Approximate values from a learned model (not calculations):

According to ML-r2SCAN, amorphous Si26As13Se61 (remark: a learned potential made the glass) has a static dielectric constant of 6.64.
At the ML-r2SCAN0 level, CsF (space group Fm$\bar{3}$m) shows an electronic permittivity of 2.19.
According to ML-r2SCAN with HSE06's shift, amorphous Si66Mg30Y4 oxynitride with 47% N (remark: a learned potential made the glass; this method failed a lab check) has an estimated Tauc gap of 4.99 eV.
At the ML-r2SCAN level, Au$_{8}$ZnGe$_{2}$ (space group C2/m) shows a plasma frequency of 5.27 eV.
According to ML-r2SCAN with HSE06 band edges, a native gallium interstitial ($\mathrm{Ga_{i}}$) in Ga$_{2}$Po$_{3}$ (space group Cc) (remark: further charges may be stable) has a transition level above valence band (+1/0) of 0.55 eV.
According to ML-r2SCAN, U4Sb3 (space group I-43d) has a phonon-limited resistivity at 300 K of 119 μΩ cm.
At the ML-PBE0 level, CsMgHgF$_{5}$ (space group Imma) shows an energy of formation of -2.67 eV/atom.
At the ML-RPBE level, a (210) slab of TcIr$_{5}$ (space group P$\bar{4}$3m) shows an adsorption energy of H by RPBE of -0.43 eV.
At the ML-r2SCAN level, the (11-20) surface of Ni6Si2P (space group P-62m) shows a work function of 4.88 eV.
At the ML-HSE06 level, TbGaN$_{2}$ (space group Pmc2$_{1}$) (remark: 4f levels left out) shows an estimated band gap of 2.26 eV.
At the ML-r2SCAN+rVV10 level, a (0001) slab of P$_{2}$S$_{3}$ (space group R$\bar{3}$m) shows an ionization energy of 5.61 eV.
According to ML-HSE06, Zr2W9O27 (space group Cm) has an energy of formation of -2.22 eV/atom.
At the ML-r2SCAN and HSE06 level, Mg₂EuTaO₆ (space group No. 146) shows an electronic permittivity of 3.79.
According to ML-HSE06, Na3Al3V9Fe17O48 (space group R3) has an electronic permittivity of 5.56.
At the ML-r2SCAN level, MgPdF$_{6}$ (space group P$\bar{3}$1c) shows an energy of formation of -2.36 eV/atom.
According to ML-r2SCAN, melt-quenched amorphous 68.4SiO$_{2}$·26.3Al$_{2}$O$_{3}$·5.3Sc$_{2}$O$_{3}$ (remark: a learned potential made the glass) has a formation energy of -3.04 eV/atom.